Estimated by a model fitted to DFT

[estimated r²SCAN+rVV10] NdB₆(111)/ScAl₃(100) junction: work of interfacial separation = 1.96 J/m2
[estimated r²SCAN+rVV10] CsAuCl₃(001)/cubic C(100) junction: work of interfacial separation = 0.2 J/m2
[estimated r²SCAN+rVV10] BiOF(001)/Y₃TaO₇(010) junction: work of interfacial separation = 0.97 J/m2
[estimated r²SCAN+rVV10] Ti₆O(0001)/TmAu(111) junction: work of interfacial separation = 3.3 J/m2
[estimated r²SCAN+rVV10] WS₂(0001)/MnO₂(110) junction: work of interfacial separation = 0.41 J/m2
[estimated r²SCAN+rVV10] WC(10-10)/TiH₂(101) junction: work of interfacial separation = 3.64 J/m2
[estimated r²SCAN+rVV10] Sc₃InN(111)/Mg₂Sn(111) junction (remark: this method failed a lab check: work of separation): work of interfacial separation = 1.33 J/m2
[estimated r²SCAN+rVV10] Ti₂GaN(0001)/TmTl(111) junction: work of interfacial separation = 2.96 J/m2
[estimated r²SCAN+rVV10] LiPb(11-20)/ZnO(10-10) junction (remark: this method failed a lab check: work of separation): work of interfacial separation = 1.2 J/m2
[estimated r²SCAN+rVV10] K(110) on ReB2(11−20) (rhenium diboride structure) (remark: this method has passed no lab check, and failed one on pairs that react): work of separation (WoS) = 1.44 J/m2
[estimated r²SCAN+rVV10] Mo(100)/Mg(0001) junction: work of interfacial separation = 2.67 J/m2
[estimated r²SCAN+rVV10] AlTi₄N₃(0001)/KMnF₃(111) junction (remark: this method failed a lab check: work of separation): work of interfacial separation = 2.48 J/m2
[estimated r²SCAN+rVV10] Cu(001)/orthorhombic perovskite-type CaTiO₃(100) interface (remark: this method failed a lab check: a work of adhesion's change between two substrates): work of separation (WoS) = 1.05 J/m2
[estimated r²SCAN+rVV10] Pnma Cr3C2(001) on Fm-3m HoN(100) (remark: this method failed a lab check: work of separation): work of interfacial separation = 2.72 J/m2
[estimated r²SCAN+rVV10] CdSiAs₂(110)/SrCN₂(11-20) junction: work of interfacial separation = 0.84 J/m2
[estimated r²SCAN+rVV10] I4/mmm Pt2Si(100) on P63mc MoN(10-11): work of interfacial separation = 3.16 J/m2
[estimated r²SCAN+rVV10] Co₂MnGe(100)/TiO(20-1) junction: work of interfacial separation = 3.94 J/m2
[estimated r²SCAN+rVV10] Cmcm Pd3S(110) on P63/mmc AuSn(0001): work of interfacial separation = 2.43 J/m2
[estimated r²SCAN+rVV10] BeO(10-10)/KCuO₂(010) junction: work of interfacial separation = 0.37 J/m2
[estimated r²SCAN+rVV10] In(101)/RbNdO₂(10-14) junction (remark: this method failed a lab check: work of separation): work of interfacial separation = 0.57 J/m2
[estimated r²SCAN+rVV10] LuRh₂(110)/Pd₁₆S₇(110) junction: work of interfacial separation = 3.61 J/m2
[estimated r²SCAN+rVV10] CuAu(101)/Li-terminated γ-LiAlO2-type LiAlO₂(101) interface (remark: this method failed a lab check: a work of adhesion's change between two substrates): work of separation (WoS) = 0.55 J/m2
[estimated r²SCAN+rVV10] Fm-3m Co(110) on P63mc GaN(11-20) (remark: this method failed a lab check: work of separation): work of interfacial separation = 2.29 J/m2
[estimated r²SCAN+rVV10] Pbcn V2C(110) on Pm-3m TmMg(100): work of interfacial separation = 3.54 J/m2